Estimates for ideal, clean interfaces

surrogate r2SCAN+rVV10 gives NbIr (101)/Ni$_3$P (101) a work per unit area to separate the interface into two free surfaces of 4.1 J/m^2.
surrogate r2SCAN+rVV10 predicts that P4/mbm Nb3Si2(111) on C2/m Pt3Si(11-1) has a work per unit area to separate the interface into two free surfaces of 4.2 J/m^2.
surrogate r2SCAN+rVV10 predicts that the interface between Ir (111) and MoSi-terminated Mo$_3$Si (001) (A15 structure) (remark: this method has passed no lab check, and failed one on pairs that react) has a reversible work per unit area to separate the interface into two free surfaces of 4.8 J/m^2.
surrogate r2SCAN+rVV10 gives LaMg$_2$ (111)/Hf (0001) a work per unit area to separate the interface into two free surfaces of 2.5 J/m^2.
surrogate r2SCAN+rVV10 gives DyH$_2$ (110)/Cu$_2$O (110) (remark: this method failed a lab check: work of separation) a work per unit area to separate the interface into two free surfaces of 2.3 J/m^2.
surrogate r2SCAN+rVV10 gives PtS (110)/Ba$_3$P$_4$ (010) a work per unit area to separate the interface into two free surfaces of 1.5 J/m^2.
surrogate r2SCAN+rVV10 predicts that Pm-3m CoGa(110) on Fm-3m MgSe(100) (remark: this method failed a lab check: work of separation) has a work per unit area to separate the interface into two free surfaces of 0.7 J/m^2.
surrogate r2SCAN+rVV10 gives Nb$_2$Se (001)/VNi$_3$ (001) a work per unit area to separate the interface into two free surfaces of 2.6 J/m^2.
surrogate r2SCAN+rVV10 predicts that I4/mcm Ni2B(110) on I4/mcm Zr2Ni(211) has a work per unit area to separate the interface into two free surfaces of 4.8 J/m^2.
surrogate r2SCAN+rVV10 gives ZrSi$_2$ (010)/TiSi$_2$ (001) (Cmcm) a work per unit area to separate the interface into two free surfaces of 2.8 J/m^2.
surrogate r2SCAN+rVV10 predicts that OsAs$_2$ (010)/monoclinic Al$_2$O$_3$ (100) has a work per unit area to separate the interface into two free surfaces of 0.5 J/m^2.
surrogate r2SCAN+rVV10 gives Cs$_2$SnCl$_6$ (100)/triclinic HfZrO$_4$ (001) [baddeleyite (001)] a work per unit area to separate the interface into two free surfaces of 0.3 J/m^2.
surrogate r2SCAN+rVV10 predicts that Co$_2$MnAl (111)/Sr$_2$Ge (100) (remark: this method failed a lab check: work of separation) has a work per unit area to separate the interface into two free surfaces of 1.9 J/m^2.
surrogate r2SCAN+rVV10 predicts that BaSe$_3$ (001)/CaZnF$_4$ (001) has a work per unit area to separate the interface into two free surfaces of 0.7 J/m^2.
surrogate r2SCAN+rVV10 predicts that ErSb (100)/Ti$_5$Si$_4$ (001) has a work per unit area to separate the interface into two free surfaces of 1.8 J/m^2.
surrogate r2SCAN+rVV10 gives CoPt (001)/Fe (110) a work per unit area to separate the interface into two free surfaces of 5.2 J/m^2.
surrogate r2SCAN+rVV10 predicts that LaRu$_2$ (110)/GaAs (110) (remark: this method failed a lab check: work of separation) has a work per unit area to separate the interface into two free surfaces of 2.4 J/m^2.
surrogate r2SCAN+rVV10 gives V$_2$GaC (0001)/InSe (0001) (P6$_3$/mmc) (remark: this method failed a lab check: work of separation) a work per unit area to separate the interface into two free surfaces of 2.1 J/m^2.
surrogate r2SCAN+rVV10 predicts that TiRe (110)/MgGeO$_3$ (110) (remark: this method failed a lab check: work of separation) has a work per unit area to separate the interface into two free surfaces of 1.7 J/m^2.
surrogate r2SCAN+rVV10 gives Ru (0001)/CdGeAs$_2$ (110) (remark: this method failed a lab check: work of separation) a work per unit area to separate the interface into two free surfaces of 2.8 J/m^2.
surrogate r2SCAN+rVV10 gives P-4m2 Ga2AsP(100) [zincblende (110)] on P4/nmm BiOI(001) a work per unit area to separate the interface into two free surfaces of 0.2 J/m^2.
surrogate r2SCAN+rVV10 gives P21/m ZrTe3(10-1) on P-3m1 Ta2C(0001) a work per unit area to separate the interface into two free surfaces of 2.6 J/m^2.
surrogate r2SCAN+rVV10 gives I4/mmm Gd2BiO2(101) on P4/mmm CuAu(001) a work per unit area to separate the interface into two free surfaces of 1.6 J/m^2.
surrogate r2SCAN+rVV10 predicts that NbAu$_2$ (10$\bar{1}$1)/SnO$_2$ (100) (remark: this method failed a lab check: work of separation) has a work per unit area to separate the interface into two free surfaces of 2.3 J/m^2.